Machine-learning estimates, not calculations

The Sc_Al–P_N pair in AlN was studied in surrogate hybrid DFT (HSE06), where its binding energy (positive if they attract) (P_N(+3) + Sc_Al(0) → P_N–Sc_Al(+3)) equals 0.61 eV.
Within ML-predicted hybrid DFT (HSE06), the Cl_i–Vac_Si pair in 4H-CSi is found to have a binding energy (positive if they attract) (v_Si(-2) + Cl_i(-1) → v_Si–Cl_i(-3)) of 3.64 eV.
Within surrogate hybrid DFT (HSE06), the Sr_Hf–Mo_Hf pair in monoclinic HfO2 is found to have a binding energy (positive if they attract) (Mo_Hf(+1) + Sr_Hf(-2) → Mo_Hf–Sr_Hf(-1)) of 0.69 eV.
The Be_i–B_Al pair in α-Al2O3 was studied in surrogate hybrid DFT (HSE06), where its binding energy (positive if they attract) (Fermi level at mid-gap) equals 1.11 eV.
Interstitial C next to interstitial Li in diamond cubic Si in Fd-3m was studied in surrogate hybrid DFT (HSE06), where its binding energy (positive if they attract) (C_i(-1) + Li_i(+1) → C_i–Li_i(0)) equals 1.21 eV.
Within ML-hybrid DFT (HSE06), Mg on In's site next to Sn on Zn's site in InGaZnO4 in P2/m (an ordered alloy) is found to have a binding energy (positive if they attract) (Fermi level at the valence band's top) of 0.11 eV.
The Y_Ga–Te_N pair in GaN was studied in surrogate hybrid DFT (HSE06), where its binding energy (positive if they attract) (Te_N(+1) + Y_Ga(0) → Te_N–Y_Ga(+1)) equals -0.02 eV.
Within ML-predicted hybrid DFT (HSE06), the S_O–Re_Si pair in low quartz (O2Si) is found to have a binding energy (positive if they attract) (Re_Si(+1) + S_O(0) → Re_Si–S_O(+1)) of 0.79 eV.